Rough figures, taken from calculations and perturbed at random

α-quartz SiO2, Mg substituting for Si paired with a single C atom replacing Si at nearest-neighbour distance by approximate HSE06 (remark: C_Si–Mg_Si can rearrange into a lower defect) -> binding energy at E_F = mid-gap 1 eV
diamond-cubic Ge, Si on Ge's site next to a vacancy of Ge by approximate HSE06 -> binding energy (positive if they attract) (between neutral defects) 0.08 eV
orthorhombic Si2N2O, O_N-V_Si complex by approximate HSE06 (remark: O_N–v_Si can rearrange into a lower defect; v_Si(-3) may not be converged; v_Si can rearrange into a lower defect) -> fixed-charge binding energy for O_N(+1) + v_Si(-3) → O_N–v_Si(-2) 4.18 eV
bulk hexagonal BN, interstitially diffusing Na in charge state +1 by approximate r2SCAN -> migration barrier (within the (0 0 1) plane) 0.5 eV
monoclinic Ga2O3, Ca at a site normally held by Ga next to the In_Ga substitutional defect by approximate HSE06 -> ε(+1/0) referenced to the valence band edge 0.58 eV
cubic Y2O3 (Ia-3), nearest-neighbor pair of Ca replacing an Y atom and an Al_Y substitution by approximate HSE06 (remark: the host may rearrange around Al_Y–Ca_Y(+1)) -> +1/0 transition level relative to the CBM (downward) 4.44 eV
monoclinic HfO2, Ti occupying one Hf site next to one N atom in an interstitial position by approximate HSE06 (remark: Ti_Hf–N_i can rearrange into a lower defect; N_i can rearrange into a lower defect) -> association energy for Ti_Hf(0) + N_i(-1) → Ti_Hf–N_i(-1) 0.3 eV
w-AlN, O on the N sublattice adjacent to substitutional Sc on the Al site by approximate HSE06 -> binding energy (positive if they attract) (O_N(-1) + Sc_Al(0) → O_N–Sc_Al(-1)) 1.23 eV
GaAs (F-43m), O in interstitial configuration in charge state 0, zinc-blende by approximate HSE06 -> rate-limiting migration barrier (in all three dimensions) 1.48 eV
α-Al2O3, hafnium substituting for aluminum paired with an aluminum vacancy by approximate HSE06 -> transition level above valence band (0/-1) 1.65 eV
HfZrO4 (Pc), nearest-neighbour configuration of La occupying one Zr site and Ta on the Hf sublattice, an ordered alloy by approximate HSE06 (remark: some electrons of La_Zr–Ta_Hf(-4) may be the host's own; some electrons of Ta_Hf(-3) may be the host's own) -> binding energy (positive if they attract) (La_Zr(-1) + Ta_Hf(-3) → La_Zr–Ta_Hf(-4)) 0.29 eV
Si-I, Au on Si's site next to Te on Si's site by approximate HSE06 -> defect-pair binding energy for Au_Si(-1) + Te_Si(+1) → Au_Si–Te_Si(0) 1.75 eV
hexagonal La2O3, first-neighbour pair formed by the O monovacancy and an empty O lattice site by approximate HSE06 (remark: v_O–v_O(+4) may not be converged) -> binding energy (positive if they attract) (Fermi level at the host's own trapped hole's level) -0.55 eV
In2O3, Au atom at an interstitial site with charge +1, bixbyite by approximate r2SCAN -> migration barrier (in all three dimensions) 0.53 eV
rutile GeO2 (P42/mnm), first-neighbour pair formed by one Al atom in place of a host Ge atom and the H interstitial by approximate HSE06 -> neutral-state association energy 4.22 eV
monoclinic ZrO2, La at a site normally held by Zr adjacent to Ca on the Zr sublattice by approximate HSE06 (remark: the host may rearrange around Ca_Zr–La_Zr(0); the host may rearrange around Ca_Zr–La_Zr(-1)) -> transition level above valence band (0/-1) 0.5 eV